# Approximate values from a learned model for real and hypothetical materials (not calculations)

When Ba3Ra9GeSb6O5 in P21 is calculated with ML-r2SCAN+rVV10, the TD derived from the average phonon frequency is 225 K.
We ran ML-DFT-r2SCAN on Zr4Ga4Co7Rh in C2 and found that its TD derived from the average phonon frequency is 348 K.
When Cu5 Mg3 O4 S12 Si1 Zr3 in Imma, orthorhombic is calculated with ML-DFT-r2SCAN, the TD derived from the average phonon frequency is 497 K.
When Au2W2O7 in I-42d is calculated with ML-r2SCAN+U, the TD derived from the average phonon frequency is 656 K.
We ran ML-r2SCAN+U on CsHf2V3O12 in P213 and found that its TD derived from the average phonon frequency is 715 K.
When Cu21 S7 Se28 V15 in P-43m, cubic is calculated with ML-DFT-r2SCAN, the TD derived from the average phonon frequency is 350 K.
When La2 Mn1 S6 V1 in P21/c, monoclinic is calculated with ML-DFT-r2SCAN, the TD derived from the average phonon frequency is 358 K.
We ran ML-DFT-r2SCAN on N8 Sc7 Th1 in Cmm2, orthorhombic and found that its TD derived from the average phonon frequency is 681 K.
We ran ML-r2SCAN+rVV10 on Ca5Te4S in Immm and found that its TD derived from the average phonon frequency is 262 K.
We ran ML-r2SCAN+U on H2 Mn1 O8 Se2 in P21/c, monoclinic and found that its TD derived from the average phonon frequency is 1126 K.
When Ag2 K1 Rb1 Se2 in R-3m, rhombohedral is calculated with ML-r2SCAN+rVV10, the TD derived from the average phonon frequency is 190 K.
When As1 Cr1 O6 Sn1 in P42nm, tetragonal is calculated with ML-r2SCAN+U, the TD derived from the average phonon frequency is 824 K.
When O9 Sc2 Si4 in Cc, monoclinic is calculated with ML-r2SCAN+U, the TD derived from the average phonon frequency is 929 K.
When Li2CaCd3Mo3O10 in Cm is calculated with ML-r2SCAN+U, the TD derived from the average phonon frequency is 622 K.
When Mg3MnS4 in P2/c is calculated with ML-DFT-r2SCAN, the TD derived from the average phonon frequency is 411 K.
When Ni1 O6 Pt1 Se1 in P-31c, trigonal is calculated with ML-r2SCAN+U, the TD derived from the average phonon frequency is 805 K.
We ran ML-DFT-r2SCAN on C1 Cl1 N2 Sc1 in P21/m, monoclinic and found that its TD derived from the average phonon frequency is 972 K.
When Bi1 Gd1 O4 in P21/c, monoclinic is calculated with ML-DFT-r2SCAN, the TD derived from the average phonon frequency is 598 K.
When Ba3 Cd1 O9 Tc2 in P-3m1, trigonal is calculated with ML-DFT-r2SCAN, the TD derived from the average phonon frequency is 536 K.
We ran ML-DFT-r2SCAN on Ca1 F6 Sr1 in P-1, triclinic and found that its TD derived from the average phonon frequency is 428 K.
When O6 Si2 V1 in C2, monoclinic is calculated with ML-r2SCAN+U, the TD derived from the average phonon frequency is 993 K.
When Gd1 I1 O1 in P4/nmm, tetragonal is calculated with ML-r2SCAN+rVV10, the TD derived from the average phonon frequency is 402 K.
We ran ML-DFT-r2SCAN on Mg1 Pd3 Pt18 Sc1 Zn1 in P63mc, hexagonal and found that its TD derived from the average phonon frequency is 251 K.
When Ag2 Cd1 S2 Se2 Sn1 in Fmm2, orthorhombic is calculated with ML-DFT-r2SCAN, the TD derived from the average phonon frequency is 272 K.
We ran ML-DFT-r2SCAN on Cu2 Hg1 In1 S3 Te1 in Cm, monoclinic and found that its TD derived from the average phonon frequency is 304 K.
We ran ML-r2SCAN+rVV10 on Be1 La1 S1 Sb1 in C2/m, monoclinic and found that its TD derived from the average phonon frequency is 409 K.
We ran ML-DFT-r2SCAN on As4 Sn1 Zn2 Zr1 in I-4, tetragonal and found that its TD derived from the average phonon frequency is 296 K.
We ran ML-DFT-r2SCAN on CrCuN in P4/nmm and found that its TD derived from the average phonon frequency is 616 K.
We ran ML-DFT-r2SCAN on Rb3KAg2As2 in P3 and found that its TD derived from the average phonon frequency is 177 K.
We ran ML-r2SCAN+U on K2 Pd1 S6 Se2 in R-3m, rhombohedral and found that its TD derived from the average phonon frequency is 353 K.
When Al1 F1 Mg1 O4 Si1 in C2/c, monoclinic is calculated with ML-DFT-r2SCAN, the TD derived from the average phonon frequency is 927 K.
When O6 Ta2 Ti1 in C2/m, monoclinic is calculated with ML-r2SCAN+U, the TD derived from the average phonon frequency is 698 K.